Machine-learned estimates follow: all values approximate what the named method would give, and none is a calculation or measurement. Some random noise has been added.

Checked the ML-predicted HSE06 pair binding strength (energy by which the neutral pair lies below its separate neutral constituents) for substitutional P on the Si site and one S atom in place of a host Ge atom side by side in SiGe, ordered as zinc blende (the real alloy is random) and got 1.7 eV.
We consider SiGe, ordered as zinc blende (the real alloy is random) with Pd at an interstitial site sitting right next to the Zn interstitial, for which the ML-predicted HSE06 defect binding energy (pair and separate parts all uncharged, positive means bound) is 0.7 eV.
Q: What is the ML-predicted HSE06 neutral binding energy (referenced to the two isolated neutral defects, positive if pairing is favoured) for the nearest-neighbour pair of a single Y atom replacing Si and a single F atom replacing Si in SiGe, ordered as zinc blende (the real alloy is random)? A: 3.16 eV.
Next is an extra Sc atom between lattice sites held at a complex of one vacancy and four Zn on adjoining lattice sites in silicon (remark: all defects neutral), where ML-predicted HSE06 puts the interstitial trapping energy at about 2.26 eV.
Evaluating the full dissociation energy (cost of separating the cluster into a vacancy and individual dopants, all neutral) for a vacancy with two Sn and two As on neighbouring lattice sites in Ge with ML-predicted HSE06 gives 4.1 eV.
Using ML-predicted HSE06, we find that the defect-pair binding energy for an interstitial S atom as a nearest neighbour of a single Cd atom replacing Ge in SiGe (F-43m) (remark: all defects neutral) is 1.3 eV.
The table lists the ML-predicted HSE06 binding energy (neutral pair relative to its separate neutral parts, positive if bound) for a substitutional S atom directly beside Bi substituting for Si in silicon as 0.72 eV.
If ML-predicted HSE06 is used for one Cl atom in an interstitial position held at a vacancy decorated with four Sn on adjacent substitutional sites in Si, the resulting neutral-interstitial binding energy is about 1.8 eV.
As for Fe at a site normally held by Si next to Fe on the Si sublattice in silicon, the pair binding energy (energy of the isolated neutral defects minus that of the neutral pair) with ML-predicted HSE06 comes out at 1.2 eV.
